monoclinic Sr₂F₂As₃ (space group C2/m), vacant arsenic site by ML-DD-RSH-CAM (remark: further charges may be stable) -> transition level above valence band (+1/0) 0.8 eV
orthorhombic Lu₂O₃ (space group Pbcn), hydrogen interstitial by ML-hybrid DFT (HSE06) (remark: further charges may be stable) -> transition level above valence band (+1/0) 4.0 eV